Surrogate-model predictions

surrogate HSE06 gives Cu at an interstitial site paired with one Na atom in an interstitial position at nearest-neighbour distance in Si-I a binding energy (positive if they attract) (Cu_i(0) + Na_i(+1) → Cu_i–Na_i(+1)) of 0.18 eV.
ML-estimated r2SCAN gives diffusing S interstitials carrying total charge +2 in SiGe, ordered as zinc blende (the real alloy is random) an energy barrier for diffusion (excluding formation) of 1.52 eV.
surrogate HSE06 predicts that a complex of a Ga atom occupying an As site and a Hf_Ga substitution in zinc-blende GaAs has a complex binding energy, Ga_As(-1) + Hf_Ga(+1) → Ga_As–Hf_Ga(0) of 0.61 eV.
ML-predicted r2SCAN gives diffusing Ag interstitials in charge state 0 in LiTaO3 (rhombohedral) a kinetic barrier to long-range diffusion of 0.73 eV.
ML-estimated HSE06 gives the first-neighbour pair formed by one P atom in place of a host Si atom and the Ge-on-Si substitution in α-quartz SiO2 a binding energy (positive if they attract) (Ge_Si(0) + P_Si(-1) → Ge_Si–P_Si(-1)) of 1.11 eV.
estimated HSE06 predicts that a nearest-neighbor pair of an extra, interstitial nitrogen atom and a Li_i interstitial in 4H-SiC has an energy released by the reaction Li_i(+1) + N_i(0) → Li_i–N_i(+1) of 0.97 eV.
ML-predicted r2SCAN gives migration of interstitial Mn in AlN (P63mc) (wurtzite, charge 0) a migration energy of 1.22 eV.
ML-estimated HSE06 predicts that the P_Sc-Si_Sc pair in cubic Sc2O3 (Ia-3) (remark: shallow levels aren't counted) has a +1/-1 level, VBM-referenced of 4.67 eV.
ML-predicted HSE06 predicts that a zinc atom occupying a magnesium site beside gallium on the magnesium site in B1 MgO has a binding energy for all-neutral constituents of 0.2 eV.
ML-estimated HSE06 gives F substituting for N paired with Sc at a site normally held by Si at nearest-neighbour distance in sinoite (Si2N2O) a fixed-charge binding energy (q = +1) of 2.64 eV.
ML-predicted HSE06 predicts that calcium at a zirconium site paired with interstitial manganese in monoclinic ZrO2 (remark: shallow levels aren't counted) has a transition level for +3/+2 relative to the VBM of 0.2 eV.
estimated HSE06 gives Sc replacing a Si atom beside Ag substituting for Si in β-Si3N4 (P63/m) a pair binding energy at total charge +1 of 0.63 eV.
ML-HSE06 gives Mg substituting for Ge next to a Na interstitial in quartz-type GeO2 (remark: shallow levels aren't counted) a position of the +1/0 level above the VBM of 1.86 eV.
ML-predicted HSE06 gives the nearest-neighbour configuration of one In atom in place of a host Hf atom and Hf occupying one Zr site in HfZrO4 (Pc) (an ordered alloy) a binding energy (positive if they attract) (Hf_Zr(0) + In_Hf(0) → Hf_Zr–In_Hf(0)) of 0.04 eV.
ML-HSE06 predicts that C on Se's site next to Hf on W's site in 2H-WSe2 (P63/mmc) has a binding energy of the complex formed via C_Se(0) + Hf_W(0) → C_Se–Hf_W(0) of 0.49 eV.
surrogate HSE06 gives Mo on Ga's site next to interstitial O in β-Ga2O3 (C2/m) a reaction energy gain for Mo_Ga(+1) + O_i(-2) → Mo_Ga–O_i(-1) of 1.85 eV.